# Output of a DFT surrogate for real and hypothetical materials

ML-DFT-r2SCAN run on tetragonal HfCuGe in I4/mmm finished: optical dielectric constant (imaginary part, 633 nm) = 17.6